Output of a DFT surrogate for materials that may not exist.

Crystal	Symmetry	Theory	Distance to the next valence band of its spin [eV]
Cl4CoHg	R-3m	ML-r2SCAN+U+rVV10	0.008
BClCrO	Pmc2_1	ML-r2SCAN	0.034
Cl8GaH2Ru	P-1	ML-r2SCAN+rVV10	0.088
Eu2GeS4	P2_1/m	ML-r2SCAN	0.000